Surrogate-model predictions (not calculations)

| Crystal | Symmetry | System | Functional | Remark | Result |
|---|---|---|---|---|---|
| amorphous Si74Sr26 oxynitride with 37% N | - | - | an ML model of a learned potential | - | density 3.2 g/cm³ |
| Na$_{0.5}$K$_{0.5}$NbO$_{3}$/AgNbO$_{3}$, strained to CaTiO$_{3}$ (001) | - | - | an ML model of a dielectric-dependent hybrid with spin–orbit coupling | this method failed a lab check | hole barrier from the first layer into the second -1.1 eV |
| AgGaTeSe | Cc | Co on Ga's site | ML-r²SCAN+rVV10 with HSE06 band edges | further charges may be stable | transition level above valence band (0/-1) 0.3 eV |
| ML InSe contacted by Ni(100) | - | - | ML-r²SCAN+rVV10 with HSE06 band edges | this method failed a lab check | electron barrier 0.6 eV |
| Al$_{2}$O$_{3}$/largely disordered Sc$_{3}$Ir interface | - | - | ML-DFT (r2SCAN) | a learned potential made the glass; this method failed a lab check | effective work function 3.4 eV |
| Sn$_{0.43}$In$_{0.29}$Ge$_{0.18}$Al$_{0.1}$O$_{1.8}$ glass | - | - | ML-DFT (r2SCAN) | a learned potential made the glass | static dielectric constant 14 |
| rhombohedral Mg$_{8}$HgN$_{6}$ | No. 166 | (0001) surface plane | ML-DFT (r2SCAN) | - | surface energy 0.9 J/m2 |
| SiO$_{2}$/Ta$_{3}$Mn interface | - | - | ML-DFT (r2SCAN) | a learned potential made the glass | unrelaxed work of separation 2.3 J/m² |
| MgSiN$_{2}$(010)/rhombohedral LaAlO$_{3}$(11$\bar{2}$0) junction | - | - | ML-r²SCAN+rVV10 | this method failed a lab check | work of separation 2.3 J/m² |
| TiN(001)/Sr-terminated SrSnO$_{3}$(010) (orthorhombic perovskite type) interface | - | - | ML-r²SCAN+rVV10 with HSE06 band edges | - | electron barrier -0.4 eV |
| orthorhombic Rh$_{6}$GaAl$_{5}$ | No. 65 | - | ML-DFT (r2SCAN) | without LO-TO splitting | highest zone-center phonon 367 cm-1 |
| triclinic Y$_{17}$Bi$_{6}$ScO$_{36}$ | No. 1 | - | ML-DFT (r2SCAN) | - | bulk modulus 112 GPa |